Estimates from a network trained on simulations:

1. Sr2CuIn3 (Fmmm): ML-DFT (r2SCAN) interband imaginary permittivity ε″ at 1.5 eV 21.6
2. La10Co2Pd10Au3 (P21/m): ML-DFT (r2SCAN) interband imaginary permittivity ε″ at 1.5 eV 21.2
3. FeCoPd6 (P4/mmm): ML-DFT (r2SCAN) interband imaginary permittivity ε″ at 1.5 eV 37.0
4. WRh7 (Fm-3m): ML-DFT (r2SCAN) interband imaginary permittivity ε″ at 1.5 eV 56.0